Estimated by a model fitted to DFT

tetragonal Ba2Nb5O9(001) on emplectite BiCuS2(001)
functional: surrogate r²SCAN+rVV10
remark: this method failed a lab check: work of separation
work of separation: 1.23 J/m²

antifluorite Ir2P(110) on orthorhombic GeSe(100)
functional: surrogate r²SCAN+rVV10
remark: this method failed a lab check: work of separation
work of separation: 1.47 J/m²

monoclinic BiVO4(010) on cubic Rb2TeCl6(100)
functional: surrogate r²SCAN+rVV10
work of separation: 0.29 J/m²

orthorhombic AuSn4(001) on orthorhombic Ca3SiO(110)
functional: surrogate r²SCAN+rVV10
remark: this method failed a lab check: work of separation
work of separation: 1.52 J/m²

cubic CsBr(110) on perovskite YCrO3(100)
functional: surrogate r²SCAN+rVV10
work of separation: 0.59 J/m²

NaCl-type ThGe(100) on cubic ErSb(100)
functional: surrogate r²SCAN+rVV10
work of separation: 1.67 J/m²

Mo-terminated CuAl2-structured Mo2B(001)–Ru(0001) interface
functional: surrogate r²SCAN+rVV10
remark: this method has passed no lab check, and failed one on pairs that react
work of separation: 5.69 J/m²

rhombohedral ZnPtF6(01-12) on hexagonal MoS2(0001)
functional: surrogate r²SCAN+rVV10
work of separation: 0.23 J/m²

L12 VIr3(110) on tetragonal MoO2(101)
functional: surrogate r²SCAN+rVV10
work of separation: 3.39 J/m²

Fm-3m Co2FeSi(110) on Pm-3m NbRh3(100)
functional: surrogate r²SCAN+rVV10
work of separation: 5.03 J/m²

valentinite-structured Sb2O3(100)–Cr(110) interface
functional: surrogate r²SCAN+rVV10
remark: this method failed a lab check: a work of adhesion's change between two substrates
work of separation: 0.88 J/m²

cubic LaRh2(110) on cubic LaMg(110)
functional: surrogate r²SCAN+rVV10
work of separation: 3.03 J/m²

Pnma CaSnO3(100) on R-3c LaAlO3(11-20)
functional: surrogate r²SCAN+rVV10
work of separation: 3.72 J/m²

monoclinic Pd5B2(100) on antiperovskite Sr3BiN(100)
functional: surrogate r²SCAN+rVV10
remark: this method failed a lab check: work of separation
work of separation: 1.74 J/m²

perovskite PrScO3(101) on cubic Ba2MgWO6(100)
functional: surrogate r²SCAN+rVV10
work of separation: 2.51 J/m²

triclinic In4Sn3O12(001) on tetragonal CuGaS2(110)
functional: surrogate r²SCAN+rVV10
work of separation: 1.11 J/m²

cubic PrN(100) on cubic RbI(100)
functional: surrogate r²SCAN+rVV10
work of separation: 0.34 J/m²

tetragonal BaNb4O6(100) on tetragonal SrNb4O6(001)
functional: surrogate r²SCAN+rVV10
work of separation: 3.09 J/m²

Fd-3m LaRh2(110) on Pm-3m Sr3BiN(110)
functional: surrogate r²SCAN+rVV10
remark: this method failed a lab check: work of separation
work of separation: 1.96 J/m²

rhombohedral Bi(0001) on trigonal NiTe2(0001)
functional: surrogate r²SCAN+rVV10
work of separation: 0.43 J/m²

Pnma PtSi(100) on Cmcm KCuO2(010)
functional: surrogate r²SCAN+rVV10
remark: this method failed a lab check: work of separation
work of separation: 0.44 J/m²

P21/m TiS3(10-1) on Pm-3m CsBr(110)
functional: surrogate r²SCAN+rVV10
work of separation: 0.28 J/m²

α-Ti2Se(010) on hexagonal InN(10-10)
functional: surrogate r²SCAN+rVV10
remark: this method failed a lab check: work of separation
work of separation: 2.93 J/m²

cubic CoGa(110) on tetragonal TeO2(110)
functional: surrogate r²SCAN+rVV10
remark: this method failed a lab check: work of separation
work of separation: 0.76 J/m²